Machine-learning estimates, not calculations

ML-predicted r2SCAN+rVV10 gives orthorhombic BeSiN₂(010)/orthorhombic Cs₂P₃(001) a work of separation per unit area of 0.48 J/m2.
ML-predicted r2SCAN+rVV10 predicts that fcc Pt(100)/fcc Al(111) has a work of separation per unit area of 5.31 J/m2.